Surrogate-model predictions

Within estimated HSE06, Cu on Ga's site next to In on Ga's site in wurtzite GaN (P63mc) is found to have a complex binding energy (positive if bound) for E_F at the VBM of 0.04 eV.
Within surrogate HSE06, the silicon–silver complex (Si_{W}–Ag_{W}) in 2H-WS2 (P63/mmc) (remark: shallow levels aren't counted) is found to have a (2-/3-) triple acceptor level above the valence band of 1.26 eV.
Lu on Zr's site next to Si on Hf's site in HfZrO4 (Pc) (an ordered alloy) was studied in ML-HSE06 (remark: shallow levels aren't counted), where its (0/1-) acceptor level above the valence band equals 1.11 eV.
Cl on Si's site next to interstitial Cu in 4H-SiC (P63mc) was studied in surrogate HSE06, where its complex binding energy (positive if bound) for Cl_{Si}[1-] + Cu_{i}[1+] -> (Cl_{Si}–Cu_{i})[0] equals 1.89 eV.
Within ML-predicted HSE06, Cu on Hf's site next to Sr on Hf's site in HfO2 (Pca21) is found to have a complex binding energy (positive if bound) for Cu_{Hf}[1-] + Sr_{Hf}[0] -> (Cu_{Hf}–Sr_{Hf})[1-] of 1.57 eV.
The indium–aluminum complex (In_{Zr}–Al_{Zr}) in monoclinic ZrO2 was studied in estimated HSE06, where its complex binding energy (positive if bound) for E_F at midgap equals 0.02 eV.
Within surrogate HSE06, the silicon–zirconium complex (Si_{i}–Zr_{Si}) in alpha-quartz SiO2 is found to have a complex binding energy (positive if bound) for Zr_{Si}[0] + Si_{i}[1-] -> (Zr_{Si}–Si_{i})[1-] of 1.08 eV.
Within ML-HSE06, Be on B's site next to interstitial K in h-BN (P63/mmc) is found to have a complex binding energy (positive if bound) for Be_{B}[1-] + K_{i}[1+] -> (Be_{B}–K_{i})[0] of 1.66 eV.
Within ML-HSE06, interstitial H next to interstitial vanadium (V, which isn't a vacancy) in wurtzite AlN (P63mc) is found to have a complex binding energy (positive if bound) for neutral defects of 3.24 eV.
The nitrogen–selenium complex (N_{i}–Se_{O}) in rutile GeO2 (P42/mnm) was studied in surrogate HSE06, where its complex binding energy (positive if bound) for Se_{O}[1+] + N_{i}[2+] -> (Se_{O}–N_{i})[3+] equals 0.4 eV.
The chlorine–aluminum complex (Cl_{Si}–Al_{Si}) in Si was studied in estimated HSE06, where its complex binding energy (positive if bound) for Al_{Si}[1-] + Cl_{Si}[2+] -> (Al_{Si}–Cl_{Si})[1+] equals 1.83 eV.
Within ML-predicted HSE06, the nitrogen–silver complex (N_{i}–Ag_{Hf}) in HfSiO4 (I41/amd) (remark: shallow levels aren't counted) is found to have a (0/1-) acceptor level below the conduction band of 5.07 eV.
The copper–copper complex (Cu_{i}–Cu_{i}) in α-Al2O3 (R-3c) was studied in surrogate HSE06, where its complex binding energy (positive if bound) for neutral defects equals 2.69 eV.
The sodium–gallium complex (Na_{i}–Ga_{Ti}) in anatase TiO2 was studied in ML-estimated HSE06, where its complex binding energy (positive if bound) for neutral defects equals 3.2 eV.
Within surrogate HSE06, the sulfur–lithium complex (S_{P}–Li_{Ga}) in gallium phosphide (GaP) is found to have a complex binding energy (positive if bound) for Li_{Ga}[2-] + S_{P}[1+] -> (Li_{Ga}–S_{P})[1-] of 1.32 eV.
The silicon–silicon complex (Si_{La}–Si_{La}) in hexagonal La2O3 was studied in ML-predicted HSE06, where its complex binding energy (positive if bound) for neutral defects equals 0.96 eV.
Within ML-predicted r²SCAN, interstitial molybdenum diffusion in tetragonal TiSrO3 (+4 charge state) is found to have a migration barrier of 2.45 eV.
Within surrogate HSE06, Sb on Ga's site next to interstitial Cr in β-Ga2O3 (C2/m) (remark: shallow levels aren't counted) is found to have a (2+/1+) double donor level above the valence band of 3.05 eV.
Within surrogate HSE06, the zirconium–beryllium complex (Zr_{W}–Be_{W}) in 2H-WSe2 (remark: shallow levels aren't counted) is found to have a (1-/2-) double acceptor level above the valence band of 0.7 eV.
As migration by the vacancy mechanism in Y2O3 (Ia-3) (bixbyite, on O's site, paired with a vacancy of O, charge +1) was studied in surrogate r²SCAN, where its migration barrier equals 2.11 eV.
Ti on Zr's site next to Zr on Si's site in ZrSiO4 (I41/amd) was studied in ML-HSE06, where its complex binding energy (positive if bound) for Ti_{Zr}[0] + Zr_{Si}[1+] -> (Ti_{Zr}–Zr_{Si})[1+] equals 0.5 eV.
Si on Sn's site next to interstitial H in alpha-SnO (P4/nmm) was studied in surrogate HSE06, where its complex binding energy (positive if bound) for neutral defects equals 0.44 eV.